# Surrogate-model predictions

[ML-r2SCAN+rVV10] hexagonal C (space group P6₃/mmc), dilute substitutional oxygen atom: heat of solution from its element = 3.23 eV
[ML-r2SCAN+rVV10] tetragonal Ca₂Mg₂As₂O (space group I4/mmm), (116)-oriented surface: surface energy = 1.07 J/m²